At the ML-r²SCAN+U level, ReDy₃O₇(100) (C222₁, #20) (remark: 4f levels left out) shows an ionisation energy of 3.3 eV.
According to ML-DFT (r2SCAN), SnZrSe₃(101) (Pnma, #62) has an ionisation energy of 5.0 eV.